crystal; space group; case; method; remark; result
silver strontium bismuth sulfide (AgSr2BiS4); I-42m; V_S; ML-DD-RSH-CAM; further charges may be stable; (0/-1) CTL above the VBM 2.0 eV
Y3Ir in contact with a-HfO2; -; -; ML-r²SCAN; "a learned potential made the glass; this method failed a lab check"; effective work function 3.3 eV
Na4CI5; C2/m; -; ML-r2SCAN+rVV10; -; bulk modulus 14 GPa
crystalline MoPd in contact with a-ZrO2, interfacial oxygen 2 nm⁻²; -; -; ML-r²SCAN; "a learned potential made the glass; this method failed a lab check"; effective work function 4.4 eV
Rb3V3O8; P-3m1; -; ML-r2SCAN+U; -; me* 9 m_e
W; Pm-3n; isolated S impurity; ML-r²SCAN; -; solution enthalpy referenced to the pure solute element 2.3 eV
Mg2Se5O12; C222; -; ML-r²SCAN; -; high-frequency relative permittivity 3.4
potassium lanthanum tungsten oxide (KLaW2O8); I-4; -; ML-r²SCAN; without LO-TO splitting; highest phonon wavenumber at q = 0 (without LO–TO splitting) 931 cm^-1
Na2MnSe2; Ibam; (121) surface; ML-r2SCAN+rVV10; -; γ_surf 0.5 J/m^2
GdCdMg intermetallic; P-62m; -; ML-r²SCAN; -; modulus of rigidity (G) 25 GPa
Co2As5O15; P2/c; -; ML-HSE; -; predicted band gap 1.7 eV
Al3Sc(111)/N-terminated Ti3AlN(001); -; -; ML-r2SCAN+rVV10; this method failed a lab check; ideal work of separation (W_sep) 2.4 J/m^2
Sr3CaAl12Sn6 intermetallic; Cm; -; ML-r²SCAN; -; predicted band gap 0.0 eV
Ta2C(0001)/BiSe2(100) stack; -; -; ML-r2SCAN+rVV10 with HSE06 band edges; this method failed a lab check; n-SBH 0.6 eV
yttrium scandium nitride (Y5ScN6); C2/m; Zr_Y, under the most favorable growth conditions for the defect; ML-r2SCAN with HSE06 band edges; further charges may be stable; midgap formation energy -1.0 eV
AlxGa1−xSb (x = 0.1875)/InxAl1−xAs (x = 0.625) on a (001) In0.75Al0.25As substrate; -; -; ML-HSE06 + spin-orbit coupling; this method failed a lab check; band offset VBM(Al0.1875Ga0.8125Sb) − VBM(In0.625Al0.375As) 0.8 eV
Zr(10-11) on top of orthorhombic perovskite BaTiO3(100); -; -; ML-r2SCAN+rVV10; this method failed a lab check; separation work 3.2 J/m^2
OsB2 on diamond(110); -; -; ML-r2SCAN with HSE06 band edges; this method failed a lab check; n-SBH 4.5 eV
Se56S30As8Ge6 glass; -; -; an ML model of a learned potential; -; mass density ρm 3.5 g/cm3
Cr3Ge on a Ge(001) substrate; -; -; ML-r²SCAN; -; interface energy per unit area 1.8 J/m^2
Pb2IrO6; P42/mnm; -; ML-r²SCAN; -; bulk modulus 159 GPa
Si0.65Al0.26Sc0.09O1.42N0.27 glass; -; -; ML-r²SCAN; a learned potential made the glass; formation energy per atom -2.7 eV/atom
Ca4GeTe5; R-3m; temperature: 300 K; ML-r2SCAN+rVV10; -; κL (isotopically pure) 1.5 W/m·K
ZrAuAl; P63mc; (0001) surface; ML-r²SCAN; -; electron work function 3.0 eV
Ge3CaY3Se8; Pmma; -; ML-r2SCAN+rVV10; -; Drude plasma energy ħΩ_p 2.7 eV
HfPGe; Cmcm; -; ML-GGA-PBEsol; -; ΔHf -0.8 eV/atom
magnesium indium gallium oxide (Mg2InGa3O8); Fddd; -; ML-r²SCAN; without LO-TO splitting; highest phonon wavenumber at q = 0 (without LO–TO splitting) 707 cm^-1
crystalline CuTa on amorphous Al2O3; -; -; ML-r²SCAN; "a learned potential made the glass; this method failed a lab check"; effective work function 4.0 eV
C3S2; Cmce; B_C; an ML model of the study of a defect (r2SCAN+rVV10, against HSE06's band edges); further charges may be stable; defect formation energy at mid-gap under the most favorable growth conditions 1.1 eV
Zn0.6875Cd0.3125Se/In0.0625Al0.4375Ga0.5As on GaAs(001); -; -; ML-HSE06 + spin-orbit coupling; this method failed a lab check; band offset VBM(Zn0.6875Cd0.3125Se) − VBM(In0.0625Al0.4375Ga0.5As) -0.6 eV
Cd2Si2AsP3; C2; -; ML-r2SCANh; -; total (electronic + ionic) dielectric constant 12
cesium zinc phosphide (Cs4ZnP2); P21; temperature: 300 K; ML-r2SCAN+rVV10; -; κL (isotopically pure) 0.4 W/m·K